Task: estimate the ML-r2SCAN with HSE06's shift result for melt-quenched amorphous HfO<sub>2</sub>–SiO<sub>2</sub>–ZrO<sub>2</sub> (44 mol% HfO<sub>2</sub>, 43 mol% SiO<sub>2</sub>, 13 mol% ZrO<sub>2</sub>) (remark: a learned potential made the glass; this method failed a lab check).
Answer: estimated band gap energy by the Tauc method 5.70 eV

Q: What does ML-r2SCAN+rVV10 with HSE06 band edges give for Re(0001) on Sr-ended SrHfO3(101) (orthorhombic perovskite structure)?
A: The Schottky barrier height for electrons is 2.35 eV.

Q: What does ML-r²SCAN give for the (001) surface of SrAg2Zn2 (P4/nmm)?
A: The work function φ is 2.82 eV.

Task: estimate the ML-r2SCAN+rVV10 result for MgPSe<sub>3</sub>(0001) [R-3] covered by RbLaSe<sub>2</sub>(0001) [R-3m] (remark: this method failed a lab check).
Answer: work of separation 0.18 J/m^2